Neither calculated nor measured, every value below is a machine-learned model's estimate of what the named method would find. Some random noise has been added.

Based on ML-r2SCAN, the segregation energy (dopant energy at the best interface site minus that inside the semiconductor) for the N interstitial at the interface between FeGe and Ge(110) (remark: an idealized interface) is estimated at -1.77 eV.
The value we adopt for the ML-HSE06 pair stabilization energy (energy saved by combining two neutral defects into a neutral complex) of the 1NN complex of the Cl-on-O substitution with the Ti_i defect in CeO2 (Fm-3m) is 0.27 eV.
For a system consisting of orthorhombic Si2N2O containing S substituting for O and one F atom in place of a host O atom as nearest neighbours, the ML-HSE06 pair binding energy (neutral charge states, negative if unbound) is about -0.2 eV.
The ML-r2SCAN value of the relaxed work of separation (impurity left on the energetically preferred surface) for the Au(001)/NaCl(110) (rock salt structure) junction incorporating 9.1 F atoms per square nanometre (remark: not checked against measurements) is 0.74 J/m².
The short answer is that the ML-HSE06 defect binding energy (pair and separate parts all uncharged, positive means bound) for Cr at an interstitial site next to a vacant Te site in zinc-blende ZnTe is about 1.7 eV.
The table lists the ML-r2SCAN bulk-to-interface transfer energy (dopant energy at the best interface site minus that in the semiconductor) for an extra Ta atom between lattice sites at the junction of Ni2B and Si(001) (remark: an idealized interface) as -1.42 eV.
In the ML-HSE06 description of a pair of adjacent defects in Al2O3 (R-3c) comprising the Cl_O substitutional defect and a single Ru interstitial (remark: all defects neutral), the binding energy is -1.4 eV.
